Output of a DFT surrogate for possibly hypothetical materials

Formula & Theory & Remark & Result \\
\hline
Zn0.25Mg0.75S0.4375Te0.5625/ZnSe heterojunction (substrate: InP(001)) & ML-HSE06 with spin–orbit coupling & this method failed a lab check & conduction band lineup (ZnSe measured from Zn0.25Mg0.75S0.4375Te0.5625) -0.6 eV \\
In0.1875Al0.125Ga0.6875As/In0.875Al0.125As heterojunction (substrate: GaAs(001)) & ML-HSE06 with spin–orbit coupling & this method failed a lab check & conduction band lineup (In0.875Al0.125As measured from In0.1875Al0.125Ga0.6875As) -0.4 eV \\
InP/In0.5Ga0.5As0.75P0.25 heterojunction (substrate: InAs(001)) & ML-HSE06 with spin–orbit coupling & this method failed a lab check & conduction band lineup (In0.5Ga0.5As0.75P0.25 measured from InP) -0.2 eV \\
CdSe/AlAs0.125Sb0.875 heterojunction (substrate: Al0.6875Ga0.3125As(110)) & ML-HSE06 with spin–orbit coupling & this method failed a lab check & conduction band lineup (AlAs0.125Sb0.875 measured from CdSe) 0.6 eV \\
In0.375Ga0.625N/Al0.25Ga0.75N on GaN(0001) & ML-HSE06 with spin–orbit coupling & this method failed a lab check & conduction band lineup (Al0.25Ga0.75N measured from In0.375Ga0.625N) 1.2 eV \\
In0.0625Al0.9375As0.25P0.75/Ge0.90625Sn0.09375 heterojunction (substrate: GaAs(001)) & ML-HSE06 with spin–orbit coupling & this method failed a lab check & conduction band lineup (Ge0.90625Sn0.09375 measured from In0.0625Al0.9375As0.25P0.75) 0.2 eV \\
Al0.875Ga0.125N/Mg0.0625Zn0.9375O on GaN(0001) & ML-HSE06 with spin–orbit coupling & this method failed a lab check & conduction band lineup (Mg0.0625Zn0.9375O measured from Al0.875Ga0.125N) -1.4 eV \\
In0.1875Al0.75Ga0.0625As/AlAs0.8125P0.1875 heterojunction (substrate: InP(001)) & ML-HSE06 with spin–orbit coupling & this method failed a lab check & conduction band lineup (AlAs0.8125P0.1875 measured from In0.1875Al0.75Ga0.0625As) -0.3 eV \\
Cd0.75Mg0.25Te/Cd0.0625Mg0.9375Se0.375Te0.625 heterojunction (substrate: CdTe(001)) & ML-HSE06 with spin–orbit coupling & this method failed a lab check & conduction band lineup (Cd0.0625Mg0.9375Se0.375Te0.625 measured from Cd0.75Mg0.25Te) 0.4 eV \\
In0.25Ga0.75As0.125Sb0.875/In0.125Ga0.875P on InP(001) & ML-HSE06 with spin–orbit coupling & this method failed a lab check & conduction band lineup (In0.125Ga0.875P measured from In0.25Ga0.75As0.125Sb0.875) -0.2 eV \\
In0.25Ga0.75As/GaAs0.1875Sb0.8125 heterojunction (substrate: ZnSe(001)) & ML-HSE06 with spin–orbit coupling & this method failed a lab check & conduction band lineup (GaAs0.1875Sb0.8125 measured from In0.25Ga0.75As) 0.4 eV \\
In0.5625Al0.25Ga0.1875As/AlAs0.5Sb0.5 heterojunction (substrate: InP(001)) & ML-HSE06 with spin–orbit coupling & this method failed a lab check & conduction band lineup (AlAs0.5Sb0.5 measured from In0.5625Al0.25Ga0.1875As) 0.7 eV \\
In0.4375Al0.5625As/GaP on GaAs(110) & ML-HSE06 with spin–orbit coupling & this method failed a lab check & conduction band lineup (GaP measured from In0.4375Al0.5625As) 0.1 eV \\
Hg0.6875Cd0.3125Te/CdSe0.375Te0.625 heterojunction (substrate: CdTe(001)) & ML-HSE06 with spin–orbit coupling & this method failed a lab check & conduction band lineup (CdSe0.375Te0.625 measured from Hg0.6875Cd0.3125Te) 0.5 eV \\
In0.25Ga0.75As0.625Sb0.375/GaAs heterojunction (substrate: GaAs(001)) & ML-HSE06 with spin–orbit coupling & this method failed a lab check & conduction band lineup (GaAs measured from In0.25Ga0.75As0.625Sb0.375) 0.1 eV \\
Zn0.5Cd0.25Mg0.25S0.6875Se0.3125/Si0.125Ge0.875 on MgS0.8125Se0.1875(110) & ML-HSE06 with spin–orbit coupling & this method failed a lab check & conduction band lineup (Si0.125Ge0.875 measured from Zn0.5Cd0.25Mg0.25S0.6875Se0.3125) 0.0 eV \\